Rough figures, taken from calculations and perturbed at random.

Result for the complex formed by substitutional Mg on the In site and substitutional Mg on the In site (Mg$_{In}$–Mg$_{In}$) in InP (remark: the host may rearrange around Mg_In–Mg_In(0)), approximate HSE level, association energy (energy cost of separating the pair) for neutral pair from neutral constituents: -0.1 eV.
Approximate HSE | the complex formed by a Zn-on-Ga antisite and substitutional N on the O site (Zn$_{Ga}$–N$_{O}$) in InGaZnO$_4$ (#10, ordered mixed crystal) | association energy (energy cost of separating the pair) for neutral pair from neutral constituents | about 0.64 eV
For a system consisting of P on Si's site next to interstitial H in diamond cubic Si (Fd-3m), the approximate HSE association energy (energy cost of separating the pair) for neutral pair from neutral constituents is 1.40 eV.
Checked the approximate HSE association energy (energy cost of separating the pair) for neutral pair from neutral constituents for the complex formed by substitutional Zn on the Ga site and substitutional Sn on the Ga site (Zn$_{Ga}$–Sn$_{Ga}$) in GaN and got about 3.26 eV.
Note that the approximate HSE association energy (energy cost of separating the pair) for neutral pair from neutral constituents for the complex formed by a Cd vacancy and substitutional Ga on the Cd site (V$_{Cd}$–Ga$_{Cd}$) in CdTe is about 1.83 eV.
The approximate HSE value of the association energy (energy cost of separating the pair) for neutral pair from neutral constituents for the complex formed by a Cr interstitial defect and C on a lattice site (Cr$_{i}$–C$_{Si}$) in Si is 0.05 eV.
Going by approximate HSE, the association energy (energy cost of separating the pair) for neutral pair from neutral constituents for As on C's site next to Mg on C's site in C (Fd-3m) should be 5.1 eV.
Turning to the complex formed by substitutional Sc on the Hf site and substitutional F on the O site (Sc$_{Hf}$–F$_{O}$) in ordered Hf$_{0.5}$Zr$_{0.5}$O$_2$ (#7, ordered mixed crystal), the approximate HSE association energy (energy cost of separating the pair) for neutral pair from neutral constituents amounts to 4.8 eV.
The table lists the approximate HSE association energy (energy cost of separating the pair) for neutral pair from neutral constituents for the complex formed by Sn on a lattice site and Au on a lattice site (Sn$_{Si}$–Au$_{Si}$) in Si as 0.81 eV.
The short answer is that the approximate HSE association energy (energy cost of separating the pair) for neutral pair from neutral constituents for the complex formed by an O interstitial defect and a Li interstitial defect (O$_{i}$–Li$_{i}$) in Si is 0.17 eV.
Our approximate HSE estimate of the association energy (energy cost of separating the pair) for neutral pair from neutral constituents for the complex formed by an O vacancy and substitutional Si on the Ga site (V$_{O}$–Si$_{Ga}$) in InGaZnO$_4$ (#10, ordered mixed crystal) is 0.6 eV.
